Within ML-r2SCAN+rVV10, glassy GaSiNbON (18.1 at.% Ga, 10 at.% Si, 8.9 at.% Nb, 50.4 at.% O and 12.6 at.% N) (remark: a learned potential made the glass) is found to have a ΔEf of -2.17 eV per atom.

Al0.5625Ga0.4375N/In0.125Al0.125Ga0.75N on AlN(0001) was studied in ML-HSE06 with spin–orbit coupling (remark: this method failed a lab check), where its valence band lineup (first layer measured from the second layer) equals -0.64 eV.

Within ML-DFT (r2SCAN), Zn3LaCa in Cmcm, orthorhombic is found to have a Drude plasma energy ħΩ_p of 3.33 eV.

Within ML-r2SCAN+rVV10, Ba3Al2P4 in C2/c is found to have a valence-band hole effective mass of 0.70 m₀.

MnTeSe2 in P21/c, monoclinic was studied in ML-r2SCAN+rVV10, where its shear modulus equals 16.5 GPa.

Within ML-HSE06 with spin–orbit coupling, the junction between In0.875Ga0.125As0.4375P0.5625 and Ga0.875In0.125As, (001) orientation, at the in-plane lattice constant of InP (remark: this method failed a lab check) is found to have a conduction band lineup (second layer measured from the first layer) of 0.00 eV.

P63/mmc Re(0001) on P21/c La2SiO5(100) was studied in ML-r2SCAN+rVV10 with HSE06 band edges (remark: this method failed a lab check), where its ΦBn equals 2.32 eV.

Within ML-DFT (r2SCAN), CeBa2O4 in Pbam, orthorhombic is found to have a low-frequency dielectric constant of 19.9.

Within ML-DFT (r2SCAN), a (010)-oriented Ni2MgAs surface in Cmcm, orthorhombic is found to have a surface energy γ of 0.99 J m⁻².

Pt3Sn(111) on YPO4(100) (zircon structure) was studied in ML-r2SCAN+rVV10 with HSE06 band edges, where its ΦBn equals 4.22 eV.

The point defect V(Ca)^{×} in Mg5Ca in F-43m, cubic (μ_Ca at the Ca-rich limit) was studied in ML-DFT (r2SCAN), where its ΔEf equals 1.76 eV.

Within ML-DFT (r2SCAN), the point defect V(Te)^{×} in SnMg2Te4 in I-4, tetragonal (μ_Te at the Te-rich limit) is found to have a ΔEf of 1.63 eV.

Within ML-r2SCAN, quasi-harmonic to first order, Ca12La6Zn6InAg2 in Immm is found to have a direction-averaged linear expansion coefficient αL(300 K) computed with the r2SCAN functional of 16.1 ppm/K.

AuNi3La2Ge4 in P-4m2, tetragonal was studied in ML-DFT (r2SCAN), where its shear modulus equals 54 GPa.

Within ML-r2SCAN+rVV10, a stack of two La2PI2 monolayers (remark: this method failed a lab check) is found to have a separation energy per unit area of 0.207 J m⁻².

Within ML-hybrid DFT (HSE06), Cs3AlGe2O7 in C2/c is found to have a predicted E_gap of 5.31 eV.